Formula, Functional, Remark, Unrelaxed work of separation [J/m²]
film of Rh₃W on HfO₂, ML-r2SCAN, a learned potential made the glass, 1.81
"film of BaPt on HfSiO₄, interfacial oxygen 2 nm⁻²", ML-r2SCAN, a learned potential made the glass, 1.81